These calculated values have been blurred a little, so none is exact

approximate HSE gives Mo_{i} diffusion in garnet Y3Al5O12 (q = +2, unpaired electrons: 2) a migration barrier (in all three dimensions) of 0.76 eV.
approximate r²SCAN predicts that Sb migration by the interstitial mechanism in LiTaO3 in R3c (rhombohedral, charge +3) has a migration barrier (within the (0 0 1) plane) of 4.36 eV.
approximate HSE predicts that Na_{i} diffusion in hexagonal boron nitride (q = +1) has a migration barrier (within the (0 0 1) plane) of 0.43 eV.
approximate r²SCAN predicts that H_{i} diffusion in θ-aluminum oxide (q = +1) has a migration barrier (along [0 1 0]) of 0.17 eV.
approximate r²SCAN gives Co_{i} diffusion in bixbyite indium(III) oxide (q = +2, unpaired electrons: 3) a migration barrier (in all three dimensions) of 0.19 eV.
approximate r²SCAN gives Ti migration by the interstitial mechanism in Y2O3 in Ia-3 (bixbyite, charge +4) (remark: r2SCAN's barrier changed by -0.51 eV from the smaller supercell to the larger, so it may not be converged in the cell's size) a migration barrier (in all three dimensions) of 1.9 eV.
approximate r²SCAN gives W migration by the interstitial mechanism in HfO2 in Pca21 (polar orthorhombic, charge +2) a migration barrier (along [1 0 0]) of 3.41 eV.
approximate r²SCAN gives the Cl–vacancy pair moving on the O sublattice in bixbyite scandia (q = +3) a migration barrier (in all three dimensions) of 2.17 eV.
approximate r²SCAN predicts that Se migration by the vacancy mechanism in GaAs in F-43m (zinc-blende, on As's site, paired with a vacancy of As, charge -2) has a migration barrier (in all three dimensions) of 2.62 eV.
approximate HSE predicts that Ge_{i} diffusion in zircon-type ZrSiO4 (q = 0) has a migration barrier (along [0 0 1]) of 0.49 eV.
approximate HSE gives the Li–vacancy pair moving on the Zn sublattice in zincblende zinc sulphide (q = -3) (remark: The guest and the vacancy have formal charges of one sign, so they may repel, and be kept together only by the definition) a migration barrier (in all three dimensions) of 1.23 eV.
approximate r²SCAN predicts that the In–vacancy pair moving on the Ti sublattice in anatase titania (q = -5) (remark: The guest and the vacancy have formal charges of one sign, so they may repel, and be kept together only by the definition) has a migration barrier (along [0 1 0]) of 1.8 eV.